Approximate values from a learned model.

When a N_{S} center in strontium trisulfide [No. 113] is calculated with ML-DD-RSH-CAM (remark: further charges may be stable), the transition level above valence band (+1/0) is 0.85 eV.
When a Mn_{Mg} center in ordered Mg0.5Zn0.5Se [No. 156] is calculated with ML-HSE06 hybrid DFT (remark: further charges may be stable), the transition level above valence band (+1/0) is 0.01 eV.
When a V_{O} center in CsK2AlO3 [No. 12] is calculated with ML-DD-RSH-CAM (remark: further charges may be stable), the transition level above valence band (+1/0) is 4.52 eV.
We ran ML-r²SCAN+rVV10 with HSE06 band edges on a H_{i} center in stannite-type Cu2CdGeTe4 (remark: further charges may be stable) and found that its transition level above valence band (+1/0) is 0.55 eV.